# Predictions of a model fitted to DFT for materials that may not exist (not simulated directly)

Q: What does ML-r2SCAN meta-GGA give for the (100) surface of tetragonal Hf<sub>2</sub>Sr<sub>3</sub>O<sub>7</sub> [P4/mmm, #123]?
A: The surface energy σ is 1.11 J/m^2.

Q: What does ML-r2SCAN meta-GGA give for the (011) surface of triclinic Re<sub>2</sub>Mo<sub>4</sub>CdSe<sub>8</sub> [P-1, #2]?
A: The surface energy σ is 0.34 J/m^2.

Q: What does ML-r2SCAN meta-GGA give for the (010) surface of monoclinic Pd<sub>2</sub>HfBa<sub>3</sub>S<sub>9</sub> [Cc, #9]?
A: The surface energy σ is 0.52 J/m^2.

Q: What does ML-r2SCAN meta-GGA give for the (0001) surface of rhombohedral Ti<sub>2</sub>AlLiO<sub>6</sub> [R3, #146]?
A: The surface energy σ is 0.97 J/m^2.

Q: What does ML-r2SCAN meta-GGA give for the (110) surface of orthorhombic Ta<sub>3</sub>KO<sub>8</sub> [Cmcm, #63]?
A: The surface energy σ is 0.70 J/m^2.

Q: What does ML-r2SCAN meta-GGA give for the (02-21) surface of rhombohedral Ta<sub>2</sub>CoSiAsRh [R3, #146]?
A: The surface energy σ is 2.16 J/m^2.

Q: What does ML-r²SCAN+U give for the (22-1) surface of monoclinic MoWFe<sub>2</sub>Ba<sub>4</sub>O<sub>12</sub> [C2, #5]?
A: The surface energy σ is 0.98 J/m^2.

Q: What does ML-r2SCAN meta-GGA give for the (100) surface of monoclinic PtSc<sub>2</sub>Si<sub>2</sub> [C2/m, #12]?
A: The surface energy σ is 1.58 J/m^2.

Task: estimate the ML-r2SCAN meta-GGA result for the (110) surface of monoclinic BaGe [P2<sub>1</sub>/c, #14].
Answer: surface energy σ 0.50 J/m^2

Task: estimate the ML-r²SCAN+rVV10 result for the (110) surface of monoclinic Zn<sub>3</sub>YNa [P2<sub>1</sub>/c, #14].
Answer: surface energy σ 0.89 J/m^2

Q: What does ML-r2SCAN meta-GGA give for the (201) surface of orthorhombic HgNaTeO<sub>4</sub> [Pnma, #62]?
A: The surface energy σ is 0.38 J/m^2.

Q: What does ML-r2SCAN meta-GGA give for the (001) surface of tetragonal Ga<sub>2</sub>Pd<sub>2</sub>Sr [I4/mmm, #139]?
A: The surface energy σ is 0.98 J/m^2.

Q: What does ML-r2SCAN meta-GGA give for the (10-1) surface of monoclinic Bi<sub>3</sub>TlO<sub>7</sub> [C2/m, #12]?
A: The surface energy σ is 0.41 J/m^2.

Q: What does ML-r2SCAN meta-GGA give for the (110) surface of monoclinic As<sub>2</sub>TeO<sub>8</sub> [C2/m, #12]?
A: The surface energy σ is 0.31 J/m^2.

Task: estimate the ML-r²SCAN+rVV10 result for the (111) surface of ThCu2SiC [Cmcm].
Answer: surface energy σ 1.81 J/m^2

Q: What does ML-r2SCAN meta-GGA give for the (20-21) surface of hexagonal AlFe<sub>3</sub>Si<sub>2</sub> [P6/mmm, #191]?
A: The surface energy σ is 2.05 J/m^2.